Estimated by a model fitted to DFT

With ML-predicted r²SCAN+rVV10, we obtain for a hexagonal MoC(101̄0)/cubic SrTiO₃(110) stack (remark: this method failed a lab check: work of separation) a work of interfacial separation of 1.31 J/m².

With ML-predicted r²SCAN+rVV10, we obtain for a Cu3Au-type VIr₃(111)/hexagonal BeO(0001)A stack (remark: this method failed a lab check: work of separation) a work of interfacial separation of 2.53 J/m².

With ML-predicted r²SCAN+rVV10, we obtain for a wolframite-type ZnWO₄(010)/orthorhombic Ca₂Ge(001) stack a work of interfacial separation of 1.47 J/m².

Calculations on a full-Heusler Co₂MnSn(110)/tetragonal Ti₄O₅(101) stack with ML-predicted r²SCAN+rVV10 yield a work of interfacial separation of 3.12 J/m².

Calculations on a MgCu2-type ScNi₂(110)/cubic CuI(110) stack with ML-predicted r²SCAN+rVV10 (remark: this method failed a lab check: work of separation) yield a work of interfacial separation of 1.84 J/m².

Calculations on P63mc PbI2(0001) [4H polytype] on R-3m KHoS2(0001) with ML-predicted r²SCAN+rVV10 yield a work of interfacial separation of 0.18 J/m².

Calculations on a pyrite-type PdAs₂(100)/monoclinic As₂Se₃(010) stack with ML-predicted r²SCAN+rVV10 (remark: this method failed a lab check: work of separation) yield a work of interfacial separation of 0.39 J/m².

Calculations on a rhombohedral PtTe(0001)/tetragonal NbRu(110) stack with ML-predicted r²SCAN+rVV10 yield a work of interfacial separation of 2.36 J/m².

Calculations on a hexagonal Ru₂B₃(101̄0)/monoclinic SrBi₂O₄(100) stack with ML-predicted r²SCAN+rVV10 (remark: this method failed a lab check: work of separation) yield a work of interfacial separation of 0.72 J/m².

With ML-predicted r²SCAN+rVV10, we obtain for a NaCl-type LiI(100)/cubic InAs(110) stack a work of interfacial separation of 0.36 J/m².

With ML-predicted r²SCAN+rVV10, we obtain for a cubic BAs(110)/monoclinic MgV₂O₆(001) stack a work of interfacial separation of 1.31 J/m².

Calculations on P4/nmm ZrS(001) on Cmcm Gd3NbO7(100) with ML-predicted r²SCAN+rVV10 (remark: this method failed a lab check: work of separation) yield a work of interfacial separation of 0.9 J/m².

Calculations on a cubic LiZn(100)/body-centered cubic W(110) stack with ML-predicted r²SCAN+rVV10 yield a work of interfacial separation of 2.98 J/m².

Calculations on CuPd(110)/LaScO₃(010) (orthorhombic perovskite structure) with ML-predicted r²SCAN+rVV10 (remark: this method failed a lab check: a work of adhesion's change between two substrates) yield a work of separation (WoS) of 1.37 J/m².

Calculations on a tetragonal FePt(100)/cubic Tl₂PtCl₆(100) stack with ML-predicted r²SCAN+rVV10 (remark: this method failed a lab check: work of separation) yield a work of interfacial separation of 0.81 J/m².

With ML-predicted r²SCAN+rVV10, we obtain for a B2 HoHg(100)/tetragonal NbP(001) stack a work of interfacial separation of 3.46 J/m².

With ML-predicted r²SCAN+rVV10, we obtain for a B1 NdTe(100)/cubic SrTiO₃(100) stack (remark: this method failed a lab check: work of separation) a work of interfacial separation of 1.16 J/m².

Calculations on Pbam Ti9Se2(100) on Pnma Pt2Ge3(100) with ML-predicted r²SCAN+rVV10 yield a work of interfacial separation of 4.15 J/m².

With ML-predicted r²SCAN+rVV10, we obtain for a cubic MgPd(110)/tetragonal Ni₃P(101) stack a work of interfacial separation of 2.68 J/m².

With ML-predicted r²SCAN+rVV10, we obtain for a WC-type ZrTe(112̄0)/body-centered cubic W(110) stack a work of interfacial separation of 2.61 J/m².

Calculations on I4/mmm TiAl3(112) on Pm-3m ThTe(110) with ML-predicted r²SCAN+rVV10 yield a work of interfacial separation of 1.98 J/m².

With ML-predicted r²SCAN+rVV10, we obtain for P213 PtAl(110) on P2/c MgWO4(010) (remark: this method failed a lab check: work of separation) a work of interfacial separation of 1.23 J/m².

With ML-predicted r²SCAN+rVV10, we obtain for Pd(001) on Sn-ended Ti2SnC(0001) (211 MAX structure) (remark: this method has passed no lab check, and failed one on pairs that react) a work of separation (WoS) of 3.91 J/m².

With ML-predicted r²SCAN+rVV10, we obtain for a monoclinic TaTe₂(201̄)/tetragonal Pt₂Si(101) stack a work of interfacial separation of 0.97 J/m².

With ML-predicted r²SCAN+rVV10, we obtain for Fm-3m La(111) on P63mc AlN(0001)A (remark: this method failed a lab check: work of separation) a work of interfacial separation of 3.21 J/m².

With ML-predicted r²SCAN+rVV10, we obtain for Sn(100)/V₂C(111) (ζ-Fe2N structure) (remark: this method has passed no lab check, and failed one on pairs that react) a work of separation (WoS) of 2.48 J/m².

Calculations on Fm-3m SrF2(110) on Fm-3m NaBr(110) with ML-predicted r²SCAN+rVV10 yield a work of interfacial separation of 0.64 J/m².

Calculations on a hexagonal Hf(101̄0)/trigonal Ag₂F(011̄1) stack with ML-predicted r²SCAN+rVV10 yield a work of interfacial separation of 3.56 J/m².

Calculations on CoAl(110)/Ti₅Si₃(101̄0) (Mn5Si3 structure) with ML-predicted r²SCAN+rVV10 (remark: this method has passed no lab check, and failed one on pairs that react) yield a work of separation (WoS) of 4.09 J/m².

With ML-predicted r²SCAN+rVV10, we obtain for Fm-3m Pb(100) on Im-3m K(100) a work of interfacial separation of 0.69 J/m².

Calculations on an orthorhombic AuSn₄(001)/orthorhombic Ru₅Si₃(010) stack with ML-predicted r²SCAN+rVV10 yield a work of interfacial separation of 2.32 J/m².

With ML-predicted r²SCAN+rVV10, we obtain for Fm-3m InTe(111) on P63/m Si3N4(0001) (remark: this method failed a lab check: work of separation) a work of interfacial separation of 2.02 J/m².